BaBi2FeS5 (P-1) by ML-DFT-r2SCAN → bulk modulus B 35.0 GPa
MgTiF6 (P-31m) by ML-r²SCAN+U+rVV10 → estimated E_gap 5.28 eV
orthorhombic magnesium dititanate (001)/cubic cesium fluoride (100) heterointerface by ML-r²SCAN+rVV10 with HSE06 band edges → valence band offset ΔE_v (positive if lower in CsF) 1.70 eV
amorphous 29B2O3·36.1HfO2·34.8ZrO2 by ML-r²SCAN+rVV10 (remark: a learned potential made the glass) → formation energy per atom -3.22 eV/atom
amorphous Ta64Pd25Mg11 by ML-DFT-r2SCAN (remark: a learned potential made the glass) → mass density (ρ) 13.73 g/cm^3
CrTa2O5N (Cm) by ML-r²SCAN+U+rVV10 → CBM effective mass 1.21 mₑ
MnCo3Cu9WO22 (151) (Cmmm) by ML-DFT-r2SCAN → electron work function 6.32 eV
Ba4TeSi (P4/mmm) by ML-r²SCAN+rVV10 → ω_p 2.06 eV